Machine-learning estimates, not calculations

formula & symmetry & case & method & remark & result \\
\hline
hexagonal GeO2 & - & defect pair of a substitutional sulfur impurity at the oxygen site and a substitutional lanthanum impurity at the germanium site & ML-estimated HSE & - & Eb for neutral defects (positive = bound) 1.48 eV \\
α-Al2O3 & R-3c & Be on Al's site next to Ge on Al's site & ML-estimated HSE & - & Eb for neutral defects (positive = bound) 5.48 eV \\
m-O2Zr & - & defect pair of a substitutional lanthanum impurity at the zirconium site and a substitutional iron impurity at the zirconium site & ML-HSE & - & Eb for neutral defects (positive = bound) 0.93 eV \\
HfZrO4 & Pc & La on Zr's site next to interstitial Li, an ordered alloy & ML-predicted HSE & - & Eb for neutral defects (positive = bound) 4.79 eV \\
o-HfO2 & No. 29 & defect pair of a chromium interstitial and a substitutional lutetium impurity at the hafnium site & ML-HSE & - & Eb for Fermi energy at the conduction band edge (positive = bound) -0.17 eV \\
zinc-blende CdTe & - & defect pair of a substitutional sodium impurity at the cadmium site and a substitutional nitrogen impurity at the tellurium site & ML-predicted HSE & - & Eb for N_Te′ + Na_Cd′ -> (N_Te–Na_Cd)′′ (positive = bound) 0.13 eV \\
4H-CSi & - & defect pair of a lithium interstitial and a substitutional beryllium impurity at the silicon site & estimated HSE & - & Eb for neutral defects (positive = bound) 4.25 eV \\
zinc-blende InP & No. 216 & defect pair of a substitutional silicon impurity at the indium site and a substitutional hafnium impurity at the indium site & ML-estimated HSE & - & Eb for Fermi energy at mid-gap (positive = bound) -0.3 eV \\
zinc-blende ZnS & F-43m & Mo on Zn's site next to a vacancy of S & estimated HSE & - & Eb for Mo_Zn^{×} + V_S′ -> (Mo_Zn–V_S)′ (positive = bound) 1.6 eV \\
CaF2 & Fm-3m & Hf on Ca's site next to Si on Ca's site & ML-estimated HSE & - & Eb for Hf_Ca^{••} + Si_Ca^{×} -> (Hf_Ca–Si_Ca)^{••} (positive = bound) 0.81 eV \\
alpha-quartz O2Si & No. 154 & defect pair of a substitutional sulfur impurity at the oxygen site and a substitutional fluorine impurity at the oxygen site & ML-HSE & shallow levels aren't counted & (−/+) charge transition level above the VBM 5.11 eV \\
CuAu-I ordered As2GaIn & - & defect pair of a substitutional silicon impurity at the gallium site and a substitutional magnesium impurity at the gallium site, an ordered alloy & ML-predicted HSE & - & Eb for Mg_Ga′ + Si_Ga^{•} -> (Mg_Ga–Si_Ga)^{×} (positive = bound) 0.29 eV \\
hexagonal La2O3 & P-3m1 & P on La's site next to Ta on La's site & ML-HSE & - & Eb for Fermi energy at mid-gap (positive = bound) 0.42 eV \\
wurtzite AlN & No. 186 & argon hopping between interstitial positions, neutral & ML-r²SCAN & - & migration barrier 0.99 eV \\
GaInO4Zn & No. 10 & defect pair of a zinc-on-gallium antisite and a substitutional scandium impurity at the zinc site, an ordered alloy & estimated HSE & - & Eb for Sc_Zn^{•} + Zn_Ga′ -> (Sc_Zn–Zn_Ga)^{×} (positive = bound) 0.43 eV \\
zircon (O4SiZr) & - & defect pair of a substitutional phosphorus impurity at the silicon site and a substitutional beryllium impurity at the zirconium site & ML-predicted HSE & shallow levels aren't counted & (0/+) charge transition level above the VBM 0.88 eV \\
zircon-type HfO4Si & No. 141 & oxygen-vacancy-assisted migration of oxygen-site arsenic, -1 charge state & ML-r²SCAN & - & migration barrier 3.93 eV \\
diamond cubic Si & - & defect pair of a cobalt interstitial and substitutional selenium & estimated HSE & - & Eb for neutral defects (positive = bound) 0.63 eV \\
cubic AsB & - & defect pair of a substitutional calcium impurity at the boron site and a substitutional carbon impurity at the arsenic site & estimated HSE & - & Eb for C_As′ + Ca_B^{×} -> (C_As–Ca_B)′ (positive = bound) 1.11 eV \\
zinc-blende AsGa & No. 216 & defect pair of a nitrogen interstitial and a substitutional tungsten impurity at the gallium site & ML-predicted HSE & shallow levels aren't counted & (0/+) charge transition level above the VBM 0.67 eV \\
β-Ga2O3 & No. 12 & vanadium hopping between interstitial positions, +4 charge state & estimated HSE & - & migration barrier 0.99 eV \\
fcc Ag & No. 225 & fluorine hopping between interstitial positions & estimated r²SCAN & - & migration barrier 0.3 eV \\
rhombohedral AlLaO3 & - & defect pair of a substitutional molybdenum impurity at the aluminum site and a substitutional calcium impurity at the aluminum site & ML-estimated HSE & shallow levels aren't counted & (0/+) charge transition level above the VBM 3.09 eV \\
rutile O2Ti & - & defect pair of an oxygen vacancy and a substitutional phosphorus impurity at the oxygen site & ML-estimated HSE & shallow levels aren't counted & (+/7+) charge transition level above the VBM 2.03 eV \\
β-N4Si3 & - & defect pair of a hydrogen interstitial and a substitutional sulfur impurity at the nitrogen site & surrogate HSE & - & Eb for neutral defects (positive = bound) 3.42 eV \\
rock-salt NTi & No. 225 & titanium-vacancy-assisted migration of titanium-site oxygen & estimated r²SCAN & - & migration barrier 4.02 eV \\
alpha-GaN & - & defect pair of a chromium interstitial and a substitutional chlorine impurity at the nitrogen site & ML-HSE & shallow levels aren't counted & (4+/5+) charge transition level above the VBM 0 eV \\
diamond-cubic C & No. 227 & zirconium hopping between interstitial positions, +2 charge state & ML-estimated HSE & - & migration barrier 2.57 eV \\
bixbyite O3Sc2 & No. 206 & arsenic hopping between interstitial positions, -1 charge state & estimated r²SCAN & - & migration barrier 1.41 eV \\
ZnTe & F-43m & Re migration by the interstitial mechanism, zinc-blende, charge +1 & surrogate HSE & - & migration barrier 1.18 eV \\
rutile O2Sn & No. 136 & defect pair of a substitutional cadmium impurity at the tin site and a substitutional carbon impurity at the oxygen site & ML-estimated HSE & - & Eb for Fermi energy at the conduction band edge (positive = bound) 1.64 eV \\